Compound  Symmetry  Method  Remark  Result
Bi2O2(PdO3)  C2  ML-r2SCAN  -  ε_inf 9.4
SrMg15Ge16O48 (021) surface  Cm  ML-r2SCAN  -  E_surf 1.35 J/m^2
Ge3WO7  P1  ML-r2SCAN+U  -  effective hole mass 2.92 mₑ
non-crystalline Ge19Si22Sb3Se56 (at.%)  -  ML-r2SCAN+rVV10  a learned potential made the glass  modulus of elasticity in tension 20.6 GPa
junction between K0.5Ag0.5NbO3 and SrHfO3, (001) orientation, at the in-plane lattice constant of La0.5Bi0.5GaO3  -  an ML model of a dielectric-dependent hybrid with spin–orbit coupling  this method failed a lab check  valence-band offset (K0.5Ag0.5NbO3 minus SrHfO3) 0.85 eV
Sr3YPd  Cm  ML-r2SCAN  -  predicted bandgap energy 0.00 eV
CsCl-type TbZn(110) grown on cubic AlP(110)  -  ML-r2SCAN+rVV10  this method failed a lab check  ideal work of separation (W_sep) 2.17 J/m^2
Tl3SnBiPb2O9  Aea2  ML-r2SCAN  -  predicted bandgap energy 1.40 eV